Estimated by a model fitted to DFT

{"formula": "film of P4/nmm InBi(001) on I4/mcm Nb5Si3(110)", "xc": "estimated r²SCAN+rVV10", "interface separation energy [J m⁻²]": 2.3}